All values below are estimates from a machine-learned model of what the named method would give, not calculations or measurements. Some random noise has been added.

In this work, the pair stabilization energy (energy saved by combining two neutral defects into a neutral complex) for one In atom in place of a host Al atom and the La monovacancy side by side in rhombohedral LaAlO3 at the ML-estimated HSE06 level is about 0.1 eV.
For the first-neighbour pair formed by Ni at an interstitial site and interstitial Co in rhombohedral LaAlO3, the complex binding energy (sum of the two neutral formation energies minus that of the neutral pair) at the ML-estimated HSE06 level of theory is 0.6 eV.
Entry for zinc-blende GaP containing the Mn interstitial and F at an interstitial site as nearest neighbours: ML-estimated HSE06 binding energy (energy released when two neutral defects form a neutral pair) = 1.60 eV.
For a system consisting of a complex of the Ti interstitial and Nb at an interstitial site at nearest-neighbour separation in SiC (P63mc), the ML-estimated HSE06 neutral complex binding energy is 2.48 eV.
The ML-estimated HSE06 result for the neutral-pair binding energy (positive when the pair is more stable than its separate neutral parts) of Y2O3 containing a single B interstitial and the Zn interstitial as nearest neighbours is 1.1 eV.
Evaluating the pair dissociation energy (energy needed to split the neutral pair into isolated neutral defects) for a complex of one Pt atom in an interstitial position and a single Cl atom replacing Te at nearest-neighbour separation in CdTe with ML-estimated HSE06 gives 0.3 eV.
The ML-estimated HSE06 result for the pair stabilization energy (energy saved by combining two neutral defects into a neutral complex) of a defect pair in tetragonal SrTiO3 with the Ru interstitial next to one C atom in place of a host Sr atom is 3.53 eV.
According to ML-estimated HSE06, the neutral-state binding energy for a defect pair in monolayer WSe2 with As substituting for Se next to one Na atom adsorbed on the sheet equals 1.9 eV.
Using ML-estimated HSE06, we find that the defect-pair binding energy (all species neutral, positive for attraction) for a single As atom replacing O as a nearest neighbour of the Hf interstitial in monoclinic HfO2 is 4.3 eV.
If ML-estimated HSE06 is used for a pair of adjacent defects in LaAlO3 (R-3c) comprising an interstitial O atom and Ba at a site normally held by La, the resulting binding energy (drop in energy from two distant neutral defects to one neutral pair) is 0.76 eV.
